These calculated values have been blurred a little, so none is exact

crystal	case	theory	ΔE_m for 3D migration [eV]
bixbyite Sc2O3	germanium hopping between interstitial positions, charge state 0	approximate DFT (r2SCAN)	1.24